Output of a DFT surrogate for possibly hypothetical materials

* Mn2SiPa4O14 (C2/c), (001) face, from the bulk band edges: ML-r2SCAN+U ionization potential (IP) 5.87 eV
* AuInHfO5 (gold indium hafnium oxide) (P21), (010) face, from the bulk band edges: ML-DFT-r2SCAN ionization potential (IP) 7.23 eV
* ZnKP3O9 (R3), (10-11) face, from the bulk band edges: ML-DFT-r2SCAN ionization potential (IP) 7.95 eV
* PbGdF5 (lead gadolinium fluoride) (C2/c), (20-1) face, from the bulk band edges: ML-DFT-r2SCAN ionization potential (IP) 7.96 eV
* CaPdO3 (Cmcm), (100) surface, from the bulk band edges: ML-DFT-r2SCAN ionization potential (IP) 5.28 eV
* ordered In0.0625Ga1.9375O3 (P1), (010) face, from the bulk band edges: ML-r2SCAN+U ionization potential (IP) 7.57 eV
* Na23Nb8O32 (sodium niobium oxide) (P1), (011) face, from the bulk band edges: ML-DFT-r2SCAN ionization potential (IP) 4.51 eV
* Cs2Te3 (cesium telluride) (Pnma), (210) face, from the bulk band edges: ML-r2SCAN+rVV10 ionization potential (IP) 3.96 eV
* ZnAu2O4 (I41/a), (121) surface, from the bulk band edges: ML-DFT-HSE06 ionization potential (IP) 7.82 eV
* Rb2NaVI6 (rubidium sodium vanadium iodide) (C2/m), (201) face, from the bulk band edges: ML-DFT-HSE06 ionization potential (IP) 6.33 eV
* Sr2Ca(BO3)2 (C2/m), (20-1) surface, from the bulk band edges: ML-DFT-HSE06 ionization potential (IP) 6.81 eV
* C12H18O4 (R-3m), (01-12) face, from the bulk band edges: ML-DFT-r2SCAN ionization potential (IP) 5.58 eV
* Ra2PdIrO6 (C2/m), (31-1) surface, from the bulk band edges: ML-DFT-HSE06 ionization potential (IP) 5.62 eV
* Rb3Sr2NpSe6 (rubidium strontium neptunium selenide) (C2/m), (111) face, from the bulk band edges: ML-DFT-HSE06 ionization potential (IP) 4.45 eV
* AgMg2GaTe4 (I-42m), (101) surface, from the bulk band edges: ML-r2SCAN+rVV10 ionization potential (IP) 5.59 eV
* Cd2SrAs6O18 (R-3m), (11-20) face, from the bulk band edges: ML-DFT-r2SCAN ionization potential (IP) 8.42 eV